Approximate values from a learned model for known or invented materials (not first-principles results).

- orthorhombic NiGeIr₃Pd₃ in Pmma, #51: ML-DFT (r2SCAN) shear modulus 88 GPa
- rhombohedral La₂Au₃Zn in R3̄m, #166: ML-DFT (r2SCAN) shear modulus 21.9 GPa
- triclinic Ni₂SbSeS in P1, #1: ML-r²SCAN+rVV10 shear modulus 42.3 GPa
- tetragonal NaY(CN₂)₂ in I422, #97: ML-DFT (r2SCAN) shear modulus 32.9 GPa
- tetragonal Pt₅CuSi in P4/mmm, #123: ML-DFT (r2SCAN) shear modulus 73 GPa
- C15H21BrO2 in Pnma: ML-r²SCAN+U shear modulus 4.53 GPa
- BaPd2AuP in P4/nmm: ML-DFT (r2SCAN) shear modulus 27.4 GPa
- tetragonal Ba₃Nb₂FeMoO₁₃ in P4, #75: ML-r²SCAN+U shear modulus 74 GPa